Compound & Symmetry & System & Theory & Remark & E_f(q = -1, E_F = E_VBM) [eV] \\
\hline
antifluorite K2Te & - & interstitial hydrogen, in the growth that favours it most & ML-r²SCAN+rVV10 with HSE06 band edges & further charges may be stable & 3.88 \\
Al8Cu7GaS8Te8 & I212121, #24 & missing sulfur atom, in the growth that favours it most & ML-r²SCAN with HSE06 band edges & further charges may be stable & 3.11 \\
BaCuFTe & P4/nmm, #129 & substitutional oxygen impurity at the fluorine site, in the growth that favours it most & ML-r²SCAN with HSE06 band edges & further charges may be stable & 0.73 \\
C2Cs2O4 & P21/c, #14 & interstitial hydrogen, in the growth that favours it most & ML-r²SCAN with HSE06 band edges & further charges may be stable & 5.28 \\
CsKTeO3 & P-3m1 & O vacancy, in the growth that favours it most & ML-r²SCAN with HSE06 band edges & further charges may be stable & 5.49 \\
Bi6CaO20P4 & P-1, #2 & phosphorus on the bismuth site, in the growth that favours it most & ML-r²SCAN with HSE06 band edges & further charges may be stable & 6.89 \\
Cd2GaRbS4 & I-42m, #121 & rubidium on the cadmium site, in the growth that favours it most & ML-r²SCAN with HSE06 band edges & further charges may be stable & 2.61 \\
zinc-blende SrTe & - & substitutional antimony impurity at the tellurium site, in the growth that favours it most & ML-r²SCAN+rVV10 with HSE06 band edges & further charges may be stable & 2.93 \\
S3SeW2 & P1, #1 & substitutional yttrium impurity at the tungsten site, in the growth that favours it most & ML-r²SCAN+rVV10 with HSE06 band edges & further charges may be stable & 3.92 \\
GaIn3Sb4 & P-43m & interstitial H, in the growth that favours it most & ML-r²SCAN+rVV10 with HSE06 band edges & further charges may be stable & 2.45 \\
BaCu2S4Sn & P3121, #152 & substitutional fluorine impurity at the sulfur site, in the growth that favours it most & ML-r²SCAN with HSE06 band edges & further charges may be stable & 2.63 \\
MnP4 & P-1 & interstitial H, in the growth that favours it most & ML-r²SCAN with HSE06 band edges & further charges may be stable & 3.11 \\